Estimates, from a fitted model

For each compound: ML-estimated static dielectric constant; ML-estimated Debye temperature θ_D [K]
Au2S3, 11.1, 165
Zn4Ni2O9, 13.5, 464
DyInO3, 12.4, 406
Na3TcO5, 7.5, 355
RbAs2BrO8, 8.6, 262
Ca2LiIO6, 13.2, 489
BaSm2BeO5, 22.2, 410
Gd2RuCoO6 (P21/c, no. 14), 18.7, 378